The numbers that follow are not calculations or measurements: all are machine-learned estimates of what the specified method would give. Some random noise has been added.

ML-estimated hybrid DFT (HSE06) puts the complex binding energy (neutral defects, energy released on pairing) for Cu on Zr's site next to interstitial H in ZrSiO4 (I41/amd) at 5.1 eV.
Note on the Mn<sub>Al</sub>-V<sub>O</sub> complex in θ-alumina: association energy (neutral defects, > 0 is attractive) with ML-estimated hybrid DFT (HSE06) is 0.3 eV.
Evaluating the binding energy (separated minus paired, all defects neutral) for the nearest-neighbour pair of a single Mg atom replacing Mo and one Sn atom in place of a host Mo atom in 1L MoSe$_2$ with ML-estimated hybrid DFT (HSE06) gives 1.5 eV.
The pair binding energy (isolated defects minus complex) for neutral defects for a vacancy of Sn next to vanadium on Sn's site in alpha-SnO (P4/nmm), according to ML-estimated hybrid DFT (HSE06), is about 1.42 eV.
For a single Sn atom replacing W paired with Bi substituting for Se at nearest-neighbour distance in 1L WSe$_2$, we find the ML-estimated hybrid DFT (HSE06) pair stabilization energy (energy saved by combining two neutral defects into a neutral complex) to be 1.1 eV.
The pairing energy (neutral pair from neutral constituents, > 0 is attractive) for interstitial W complexed with interstitial Ti in AlN, according to ML-estimated hybrid DFT (HSE06), is 2.2 eV.
The ML-estimated hybrid DFT (HSE06) value of the Eb (neutral defects, isolated defects minus complex) for the Ga_C–Hf_i complex in cubic diamond (carbon) is 5.3 eV.
Next is the Hf-Zr pair (Hf_Al–Zr_i) in theta-Al2O3, where ML-estimated hybrid DFT (HSE06) puts the binding energy of the complex for neutral defects (energy cost of separating the pair) at 0.0 eV.
Within ML-estimated hybrid DFT (HSE06), the E_bind (neutral pair from neutral constituents, energy released on pairing) for a Pt_Zn-Sb_Se pair in zincblende zinc monoselenide comes to 2.7 eV.
The short answer is that the ML-estimated hybrid DFT (HSE06) pair binding energy (energy of the isolated neutral defects minus that of the neutral pair) for the Fe adatom and an adsorbed Ta atom side by side in 1L WS$_2$ is 2.65 eV.
The short answer is that the ML-estimated hybrid DFT (HSE06) binding energy (positive if they attract) (between neutral defects) for a La_Al-Hf_i pair in corundum (Al2O3) is 0.10 eV.
